Learned estimates of DFT results (not simulated directly).

Calculations on monolayer GaTe on RhTe2 with ML-r²SCAN+rVV10 with HSE06 band edges (remark: this method failed a lab check) yield an electron barrier height of 1.1 eV.

Calculations on single-layer arsenene on an Ir(100) electrode with ML-r²SCAN+rVV10 with HSE06 band edges (remark: this method failed a lab check) yield an electron barrier height of 1.0 eV.